Estimated by a model fitted to DFT

Zn on Zr's site next to interstitial Fe in monoclinic ZrO2 was studied in ML-predicted HSE06 (remark: shallow levels aren't counted), where its 0/-1 level, VBM-referenced equals 2.9 eV.
Within ML-predicted HSE06, a complex of an aluminum atom occupying a molybdenum site and a Li_Mo substitution in molybdenite (MoS2) [P63/mmc] (remark: shallow levels aren't counted) is found to have a -2/-3 level relative to the VBM of 0.9 eV.
Within estimated HSE06, substitutional F on the Ge site paired with interstitial Na at nearest-neighbour distance in germanium is found to have an energy lowering upon pairing, F_Ge(-1) + Na_i(+1) + e⁻ → F_Ge–Na_i(-1) of 1.17 eV.
Within estimated HSE06, Hf on the Si site paired with a F interstitial in sinoite (Si2N2O) is found to have a binding energy (positive if they attract) (Hf_Si(-2) + F_i(-1) → Hf_Si–F_i(-3)) of 0.66 eV.
Within ML-estimated HSE06, As on N's site next to Cl on N's site in wurtzite AlN (remark: shallow levels aren't counted) is found to have a depth of the +3/+2 level below the CBM of 5.12 eV.
Within ML-predicted HSE06, substitutional O on the C site adjacent to N on the C sublattice in diamond (C) is found to have a binding energy of the neutral pair of 3.74 eV.
Mo on interstitial sites in charge state +3 in Ga2O3 [C2/m] (β-phase) was studied in ML-HSE06, where its energy barrier for diffusion (excluding formation) equals 1.53 eV.
Mobile interstitial Ru carrying total charge +1 in GaN (wurtzite) was studied in surrogate HSE06, where its long-range migration barrier equals 1.34 eV.
A Hf_i interstitial beside Lu substituting for Hf in Hf0.5Zr0.5O2 in hafnia's polar orthorhombic form, with Hf and Zr in alternate (001) planes was studied in ML-predicted HSE06 (remark: shallow levels aren't counted), where its (0/-1) level measured from the valence band maximum equals 4.71 eV.
Within ML-HSE06, an O atom occupying a N site next to a Mn_i interstitial in h-BN [P63/mmc] is found to have a binding energy with the Fermi level at mid-gap of -0.59 eV.
Within surrogate HSE06, Ge on Zn's site next to S on Se's site in zinc-blende ZnSe is found to have a binding energy associated with Ge_Zn(0) + S_Se(0) → Ge_Zn–S_Se(0) of 0.38 eV.
Within estimated HSE06, the first-neighbour pair formed by one Nb atom in place of a host C atom and Si occupying one C site in 4H-SiC (remark: shallow levels aren't counted) is found to have an energy of the +3/+2 transition above the valence band top of 0.17 eV.
P on O's site next to Ta on Ga's site in InGaZnO4 [P2/m] (an ordered alloy) was studied in ML-predicted HSE06, where its association energy for P_O(+1) + Ta_Ga(+2) → P_O–Ta_Ga(+3) equals -0.42 eV.
The nearest-neighbour configuration of Cl on the O sublattice and Ti occupying one Mg site in rock-salt MgO was studied in estimated HSE06, where its fixed-charge binding energy (q = +3) equals -0.92 eV.
Within ML-estimated HSE06, the first-neighbour pair formed by Se substituting for O and the Cu_i defect in monoclinic HfO2 is found to have a binding energy of the complex formed via Se_O(+4) + Cu_i(+2) → Se_O–Cu_i(+6) of -1.38 eV.
Within ML-HSE06, B at a La site paired with N on the O site in A-type La2O3 is found to have a binding energy for B_La(-2) + N_O(-1) → B_La–N_O(-3) of 0.39 eV.